These calculated values have been blurred a little, so none is exact

* 4H-SiC, Mg_Si-Ti_Si pair: approximate HSE06 transition level for -1/-2 relative to the VBM 0.99 eV
* 2H-WSe2, interstitial H beside P on the Se site: approximate HSE06 binding energy of the 0 complex 1.74 eV